Ba3SiO (Cmcm, No. 63) / ML-r2SCAN / elastic stiffness C33: 52 GPa